Provenance: each value below was estimated by a machine-learned model emulating the named method, and none was calculated or measured. Some random noise has been added.

Density functional theory with ML-predicted HSE06 puts the pairing energy (isolated neutral defects minus neutral pair, positive if bound) for the Si-on-As substitution immediately neighbouring Li on the In sublattice in InGaAs2 (P-4m2) at 0.1 eV.
System: the first-neighbour pair formed by C at a site normally held by Ge and a single F atom replacing Ge in SiGe, ordered as zinc blende (the real alloy is random); functional: ML-predicted HSE06; complex binding energy (sum of the two neutral formation energies minus that of the neutral pair): 1.1 eV.
Going by ML-predicted r2SCAN, the segregation energy per atom (most stable interface position minus a position inside the semiconductor) for the vanadium interstitial at the junction of Hf2Si (CuAl2 type) and Ge(001) (remark: an idealized interface) should be -3.1 eV.
Density functional theory with ML-predicted r2SCAN puts the segregation energy for amorphous Al0.9Mg0.1O1.45 on SiGe(001) with a single Sb atom replacing Si at the interface (remark: an idealized interface; a learned potential made the glass) at -0.6 eV.
Evaluating the interfacial work of separation (both surfaces relaxed, impurity retained by the one that binds it more strongly) for Cd(0001) bonded to LiNbO3(11-20) (lithium niobate structure) with S at 13.5 atoms per nm² in between (remark: not checked against measurements) with ML-predicted r2SCAN gives 0.0 J/m².
As for the AgMg(110)/bixbyite-type In2O3(110) interface after the addition of 2.1e14 atoms/cm² of Cl (remark: this method failed a lab check: a work of adhesion's change between two substrates), the work of separation (relaxed separated slabs minus the joined interface, per unit area, with the impurity on its preferred side) with ML-predicted r2SCAN+rVV10 comes out at 1.61 J/m².
The ML-predicted HSE06 data give the interstitial detachment energy (cost of moving the added interstitial far from the cluster, all species neutral) for a dopant-vacancy complex of composition CV in Si (Fd-3m) after capturing Ta at an interstitial site as 4.2 eV.
With ML-predicted r2SCAN, the impurity-modified work of separation for SrMoO4(001) (scheelite structure) covered first with 10.3 atoms/nm² of Cl and then with Au(111) (remark: not checked against measurements) is 0.1 J/m2.
The ML-predicted r2SCAN interface segregation energy (referenced to the dopant inside the semiconductor, negative if the best interface site attracts it) for an interface between NbAu2 and Si(111) containing a substitutional S atom (remark: an idealized interface) is -1.6 eV.
The short answer is that the ML-predicted HSE06 defect-pair binding energy (all species neutral, positive for attraction) for the nearest-neighbour pair of substitutional O on the Ge site and substitutional C in Ge is about 0.4 eV.
The ML-predicted r2SCAN prediction for the segregation energy per dopant atom of an interface between AuCu and Si(001) containing a single Nb interstitial (remark: an idealized interface) is about -1.3 eV.
Within the ML-predicted r2SCAN approximation, the segregation energy (dopant energy at the best interface site minus that inside the semiconductor) for In at a site normally held by Si at the boundary between Si(110) and a film of Os (remark: an idealized interface) takes the value -1.27 eV.
The short answer is that the ML-predicted HSE06 defect binding energy (pair and separate parts all uncharged, positive means bound) for the 1NN complex of O substituting for Ge with the Nb_Ge substitutional defect in Ge is 2.71 eV.
